ML-r2SCAN meta-GGA predicts that the Mo host with H solute at T = 900 K has an intergranular segregation free energy of -0.8 eV. ML-r2SCAN meta-GGA gives the Mo host with Os solute at T = 650 K an intergranular segregation free energy of -0.9 eV. ML-r2SCAN meta-GGA predicts that the Mo host with Te solute at T = 600 K has an intergranular segregation free energy of -1.4 eV. ML-r2SCAN meta-GGA gives the Pt host with Zr solute at T = 600 K an intergranular segregation free energy of -0.2 eV. ML-r2SCAN meta-GGA predicts that the Au host with Y solute at T = 750 K has an intergranular segregation free energy of -0.4 eV. ML-r2SCAN meta-GGA predicts that the Ni host with Hg solute at T = 450 K has an intergranular segregation free energy of -0.8 eV. ML-r2SCAN meta-GGA gives N in Ni at 550 K an intergranular segregation free energy of -0.9 eV. ML-r2SCAN meta-GGA gives the Ni host with K solute at T = 550 K an intergranular segregation free energy of -2.0 eV.